Estimated by a model fitted to DFT

| Formula | Space group | System | Method | Remark | Result |
|---|---|---|---|---|---|
| β-Ga2O3 | - | Fe_Ga-Na_Ga pair | ML-predicted HSE06 | shallow levels aren't counted | 0/-1 level relative to the VBM 1.13 eV |
| ZrO2 | P21/c | Fe migration by the vacancy mechanism, monoclinic, on Zr's site, paired with a vacancy of Zr, charge 0 | ML-predicted HSE06 | - | hopping barrier for long-range diffusion 2.96 eV |
| Al2O3 | C2/m | I_O-V_O pair [+1], θ-phase | estimated r2SCAN | - | kinetic barrier to long-range diffusion 4.28 eV |
| monoclinic hafnium oxide | P21/c | complex of a native O interstitial and vanadium in an interstitial position | ML-estimated HSE06 | - | binding energy (positive if they attract) (Fermi level at mid-gap) 1.86 eV |
| zircon-type HfSiO4 | - | Zn on Hf's site next to Zn on Hf's site | surrogate HSE06 | - | binding energy (positive if they attract) (Zn_Hf(0) + Zn_Hf(0) → Zn_Hf–Zn_Hf(0)) 0.94 eV |
| wurtzite AlN | P63mc | C_N-Cr_i complex | ML-predicted HSE06 | - | binding energy of the complex formed via C_N(0) + Cr_i(+2) → C_N–Cr_i(+2) 1.96 eV |
| 4H-SiC | - | Sc occupying one Si site and the Au-on-Si substitution on neighbouring sites | ML-estimated HSE06 | shallow levels aren't counted | thermodynamic charge transition level (-1/-2) from the valence band 1.3 eV |
| silicon | - | Cl_i-Na_i complex | surrogate HSE06 | - | complex binding energy with E_F at the conduction band's bottom 0.6 eV |